Q: What does ML-r2SCAN+rVV10 give for the Cd(0001)/monolayer BiOCl contact?
A: The energy per unit area to separate the interface into unrelaxed slabs is 0.3 J/m2.

Q: What does ML-r2SCAN+rVV10 give for monolayer SnSe on TiTe2?
A: The energy per unit area to separate the interface into unrelaxed slabs is 0.4 J/m2.

Q: What does ML-r2SCAN+rVV10 give for the NiSi<sub>2</sub>(111)/monolayer SnSe<sub>2</sub> contact?
A: The energy per unit area to separate the interface into unrelaxed slabs is 0.9 J/m2.

Task: estimate the ML-r2SCAN+rVV10 result for the Mg(0001)/monolayer SnO contact.
Answer: energy per unit area to separate the interface into unrelaxed slabs 0.3 J/m2

Q: What does ML-r2SCAN+rVV10 give for monolayer MoSe2 on Bi(0001)?
A: The energy per unit area to separate the interface into unrelaxed slabs is 0.3 J/m2.

Task: estimate the ML-r2SCAN+rVV10 result for the TiTe<sub>2</sub>/monolayer α-In<sub>2</sub>Se<sub>3</sub> (tetrahedral In down) contact.
Answer: energy per unit area to separate the interface into unrelaxed slabs 0.2 J/m2

Task: estimate the ML-r2SCAN+rVV10 result for the Nb(100)/monolayer HfSe<sub>2</sub> contact.
Answer: energy per unit area to separate the interface into unrelaxed slabs 2.3 J/m2

Task: estimate the ML-r2SCAN+rVV10 result for the Pt(110)/monolayer Bi<sub>2</sub>Te<sub>3</sub> contact.
Answer: energy per unit area to separate the interface into unrelaxed slabs 2.7 J/m2

Q: What does ML-r2SCAN+rVV10 give for monolayer PtS2 on NiSi2(110)?
A: The energy per unit area to separate the interface into unrelaxed slabs is 0.5 J/m2.

Task: estimate the ML-r2SCAN+rVV10 result for the Tl(10-10)/monolayer h-BN contact.
Answer: energy per unit area to separate the interface into unrelaxed slabs 0.3 J/m2

Q: What does ML-r2SCAN+rVV10 give for the NiSi<sub>2</sub>(110)/monolayer arsenene contact?
A: The energy per unit area to separate the interface into unrelaxed slabs is 0.6 J/m2.

Q: What does ML-r2SCAN+rVV10 give for monolayer PdS2 on Bi(01-12)?
A: The energy per unit area to separate the interface into unrelaxed slabs is 0.4 J/m2.